Surrogate-model predictions

ML-predicted r²SCAN+rVV10 gives TaIr3(111) [Pm-3m] grown on RuGa2(001) [Fddd] (remark: this method failed a lab check: work of separation) a work of separation of 4.7 J/m².